crystal	functional	remark	static relative permittivity εr
amorphous 51.1WO3–42.6SnO2–4.3Ga2O3–2.1In2O3 (mol%)	ML-r2SCAN meta-GGA	a learned potential made the glass	11.5